Surrogate-model predictions for known or invented materials (not calculations)

formula & space group & system & method & remark & result \\
\hline
Rh6Ir2Zn & C2/m, no. 12 & (001)-oriented surface & ML-r2SCAN & - & electron work function 4.7 eV \\
Cu2CdSnSeS3 & Cm, no. 8 & Br_S defect & ML-DD-RSH-CAM & further charges may be stable & (+/0) defect level above the top of the valence band 1.4 eV \\
LiInTe2 (lithium indium telluride) & I-42d, no. 122 & - & ML-r2SCAN and r2SCAN+rVV10 & - & static dielectric constant 9 \\
glassy Zr40Ge56B4 (at.%) & - & - & ML-r2SCAN & a learned potential made the glass; the modulus is about 15% above a fully relaxed glass's & Young's modulus E 101 GPa \\
Mg4MnO5 & C2/m & (110) surface, from the bulk band edges & ML-r2SCAN+U & - & E_vac − E_VBM 3.9 eV \\
KNbO3/Ba0.5Pb0.5HfO3 on SrTiO3(001) & - & - & an ML model of a dielectric-dependent hybrid+SOC & this method failed a lab check & electron barrier from KNbO3 into Ba0.5Pb0.5HfO3 1.5 eV \\
Pb10Ir6Pt27 & R3m, no. 160 & (0001)-oriented surface & ML-r2SCAN & - & surface formation energy 0.9 J/m2 \\
SrHf6Ni4O21 & P-4, no. 81 & - & ML-r2SCAN+U & - & effective mass of holes 5 m_0 \\
CaGaGeN3 & P2_1, no. 4 & - & ML-r2SCAN & - & electron effective mass 0.3 m_0 \\
Cd(10-10)/single-layer PtS2 & - & - & ML-r2SCAN+rVV10 with HSE06 band edges & this method failed a lab check & n-type Schottky barrier 0.7 eV \\
Na2Pd2H & Pmmm, no. 47 & (012)-oriented surface & ML-PBEsol & - & electron work function 3.1 eV \\
ZrCr6Ge6 & C2/m, no. 12 & (100)-oriented surface & ML-r2SCAN & - & E_ads(N) from r2SCAN -1.3 eV \\
Pt2Ir5Ge2 & I4/mmm, no. 139 & - & ML-r2SCAN & - & electron-phonon resistivity at 300 K 22 μΩ·cm \\
CsPrS2 & R-3m & - & ML-HSE06+D3 & 4f levels left out & estimated electronic band gap 3.0 eV \\
glassy Sb33Se67 (at.%) & - & - & ML-HSE06 & a learned potential made the glass & estimated E_g excluding tail states 1.5 eV \\
Mg2GeO4 (magnesium orthogermanate) & Fd-3m, no. 227 & - & ML-r2SCAN+U & - & direction-averaged coefficient of linear thermal expansion (CLTE) at 300 K 7 ×10⁻⁶ K⁻¹ \\
CoMn2O6 & P-31m, no. 162 & (2-1-12)-oriented surface & ML-r2SCAN & - & E_vac − E_VBM 7.0 eV \\
RbCdSb & P4/nmm, no. 129 & Dy_Cd defect & ML-r2SCAN+rVV10 with HSE06 band edges & further charges may be stable; 4f levels left out & (+/0) defect level above the top of the valence band 0.4 eV \\
Mg2SnI6 & P-31m, no. 162 & - & ML-r2SCAN+rVV10 & - & K_0 18 GPa \\
PbHf0.75Sn0.25O3/Sr0.5Ca0.5Sn0.25Ti0.75O3 on PrScO3(001) & - & - & an ML model of a dielectric-dependent hybrid+SOC & this method failed a lab check & hole barrier from PbHf0.75Sn0.25O3 into Sr0.5Ca0.5Sn0.25Ti0.75O3 0.7 eV \\
I4/mcm TiSb2(110)/P-3m1 CaMg2As2(0001) interface & - & - & ML-r2SCAN+rVV10 with HSE06 band edges & this method failed a lab check & n-type Schottky barrier 1.3 eV \\
PbF2(111) covered by CuAu(101) & - & - & ML-r2SCAN+rVV10 & this method failed a lab check & separation work 0.6 J/m2 \\
Ca2ScInTe5 & Cmc2_1, no. 36 & - & ML-r2SCAN+rVV10 & - & electron effective mass 0.5 m_0 \\
Ba10CuHg5N12 & Imma, no. 74 & - & ML-HSE06 with spin-orbit coupling & - & estimated electronic band gap 0.1 eV \\